Estimated by a model fitted to DFT

surrogate DFT-HSE06 predicts that the Ti_Si–K_i pair in 4H-SiC has a binding energy (positive if they attract) (between neutral defects) of 1.09 eV.
ML-estimated DFT-HSE06 gives Ag on Si's site next to Ge on Si's site in α-quartz SiO2 (space group P3221) a binding energy (positive if they attract) (Ag_Si(-2) + Ge_Si(0) → Ag_Si–Ge_Si(-2)) of 0.14 eV.